Machine-learning estimates, not calculations

orthorhombic Nb3B4(001) with a rhombohedral PdCoO2(0001) overlayer by estimated r2SCAN+rVV10 -> work of separation 5.27 J/m²
tetragonal TiSb2(101) with a cubic Ir(111) overlayer by estimated r2SCAN+rVV10 -> work of separation 3.41 J/m²
trigonal SiO2(10-11) with a cubic Cu(110) overlayer by estimated r2SCAN+rVV10 (remark: this method failed a lab check: work of separation) -> work of separation 1.93 J/m²
rhombohedral Ni3Se2(10-11) with a cubic Nb(100) overlayer by estimated r2SCAN+rVV10 -> work of separation 3.27 J/m²
trigonal SrMg2N2(0001) with a SiC(111)A [F-43m] overlayer by estimated r2SCAN+rVV10 -> work of separation 2.78 J/m²
Fm-3m Cu(110) on P6/mmm LaCu2(10-10) by estimated r2SCAN+rVV10 -> work of separation 3 J/m²
rhombohedral Ni3C(01-12) with a tetragonal Ir3Si(101) overlayer by estimated r2SCAN+rVV10 -> work of separation 4.56 J/m²
cubic HoHg(110) with a cubic FeRh(110) overlayer by estimated r2SCAN+rVV10 -> work of separation 2.9 J/m²